None of the values below was calculated or measured; each is a machine-learned estimate of what the named method would yield. Some random noise has been added.

For an overlayer of Cr(110) on TiB(210) with a sheet density of 6.4e14 Cl atoms per cm² at the buried interface (remark: not checked against measurements), the relaxed work of separation (cost per unit area of detaching the film, with the impurity on the more favourable face) at the ML-r2SCAN level of theory is 0.39 J/m^2.
According to ML-HSE06, the binding energy of the complex (isolated defects minus complex) for neutral defects for a complex of interstitial vanadium and interstitial Ti in cubic Y2O3 (Ia-3, #206) equals about 0.67 eV.
[ML-HSE06] The E_bind (positive if bound) for neutral pair from neutral constituents for the Sr–Li complex (Sr_Si–Li_i) in zinc-blende Si0.5Ge0.5 (atomically ordered alloy) is 1.87 eV.
ML-HSE06 puts the binding energy (positive if they attract) (between neutral defects) for the Co-Ge pair (Co(i)–Ge(Si)) in diamond cubic silicon at -0.1 eV.
For the Nb-Hf pair (Nb_i–Hf_i) in diamond-cubic germanium, the binding energy (positive if they attract) (between neutral defects) at the ML-HSE06 level of theory is 1.7 eV.
The neutral-pair binding energy that ML-HSE06 assigns to monolayer MoTe$_2$ with one Sc atom adsorbed on the sheet sitting right next to an added vanadium atom on top of the layer is about 1.7 eV.
